Estimates, from a fitted model

# ML-estimated volume per atom [Å³]; ML-estimated shear modulus [GPa]
terbium yttrium antimonide TbYSb₂ 29 39.2
LiYCdWO₆ 12.0 56
CuC2NBr3 23 6.0
Ta₀.₉₉Nb₀.₀₁Sn₂ intermetallic 22 49.6
CuSe₃O 21 16.2
sodium lithium aluminum fluoride NaLi₂AlF₆ 10.4 35.2
CsMo₃Cl₄F₃ 23 10.2
scandium thallium chloride ScTl₃Cl₆ 30 7.6
CaBNO 11.8 42.1
CsHgGaTe3 37 9.9
AgPS₂ 20 13.3
ClPrS 24 31.7
Ga₂Fe intermetallic 13.7 63
Ca₂TbAsO₆ 12.9 71
CsH₇N₅O₂ 10.8 6.8
Pbcn P2H12BaC4Mo4O4 11.3 17.8
CrH₆C₅CsClO₃ 13.3 8.5
Ba₀.₅Sr₁.₅LuRuO₆ 13.6 71
CoC₂NCl₃ 22 7.1
GaAs₀.₈₂Bi₀.₁₈ 24 39.7
Ca₃Co(TeO₃)₄ 15.7 25.0
Zr3BH4IN2 13.4 39.2
potassium selenide K₃Se₄ 32 9.9
barium zinc oxide Ba₃Zn₂O₅ 17.1 38.0
cerium gallium iron telluride Ce₃GaFeTe₇ 30 20.3
Hf0.8Ti0.2AlPd2 15.9 31.5
titanium magnesium carbide Ti₃Mg₃C 17.1 48.9
P2/c RbLiV2O4F4 13.8 17.9
BaH12C6S4O8F6 11.9 6.7
H₂PbAgSO₃F 13.2 14.0
YGa0.08C0.92Br 22 17.7
Hg₃K₆MoS₇Se 29 10.0